Q: What does ML-r2SCAN+rVV10 give for Si57S26Se17 glass (remark: a learned potential made the glass)?
A: The Young's modulus is 41 GPa.

Q: What does ML-r2SCAN+rVV10 give for In96B4 glass (mass density 2.383 g cm⁻³) (remark: a learned potential made the glass)?
A: The Young's modulus is 54 GPa.

Q: What does ML-r2SCAN+rVV10 give for As30Zn36Te17Se17 glass (remark: a learned potential made the glass)?
A: The Young's modulus is 36 GPa.

Task: estimate the ML-r2SCAN+rVV10 result for 49HfO2–31ZrO2–20SiO2 glass (mol%) (remark: a learned potential made the glass).
Answer: Young's modulus 126 GPa

Task: estimate the ML-r2SCAN result for Co69Ni20Ta11 glass (remark: a learned potential made the glass; the modulus is about 15% above a fully relaxed glass's).
Answer: Young's modulus 161 GPa

Task: estimate the ML-r2SCAN+rVV10 result for 69TiO2–17SiO2–14MgO glass (mol%) (remark: a learned potential made the glass).
Answer: Young's modulus 110 GPa

Q: What does ML-r2SCAN give for amorphous Fe94B6 (remark: a learned potential made the glass; the modulus is about 15% above a fully relaxed glass's)?
A: The Young's modulus is 149 GPa.

Q: What does ML-r2SCAN give for Co81Si7P7Ta5 glass (remark: a learned potential made the glass; the modulus is about 15% above a fully relaxed glass's)?
A: The Young's modulus is 167 GPa.

Task: estimate the ML-r2SCAN result for Co61Zr25P14 glass (remark: a learned potential made the glass; the modulus is about 15% above a fully relaxed glass's).
Answer: Young's modulus 144 GPa

Q: What does ML-r2SCAN+rVV10 give for 62ZnO–29SiO2–9WO3 glass (mol%) (remark: a learned potential made the glass)?
A: The Young's modulus is 75 GPa.

Q: What does ML-r2SCAN+rVV10 give for amorphous Ge28As31Te30S11 (remark: a learned potential made the glass)?
A: The Young's modulus is 26 GPa.

Q: What does ML-r2SCAN+rVV10 give for 43.4HfO2–15.8Ta2O5–15.8Al2O3–25SiO2 glass (mol%) (remark: a learned potential made the glass)?
A: The Young's modulus is 110 GPa.

Task: estimate the ML-r2SCAN result for Mo69Al19B12 glass (remark: a learned potential made the glass; the modulus is about 15% above a fully relaxed glass's).
Answer: Young's modulus 186 GPa

Q: What does ML-r2SCAN give for Fe75Co12Ta13 glass (remark: a learned potential made the glass; the modulus is about 15% above a fully relaxed glass's)?
A: The Young's modulus is 154 GPa.

Q: What does ML-r2SCAN+rVV10 give for 78.8SiO2–11.5In2O3–9.7Ga2O3 glass (mol%) (remark: a learned potential made the glass)?
A: The Young's modulus is 70 GPa.

Q: What does ML-r2SCAN give for Zr55Nb20Ta23Si2 glass (remark: a learned potential made the glass; the modulus is about 15% above a fully relaxed glass's)?
A: The Young's modulus is 78 GPa.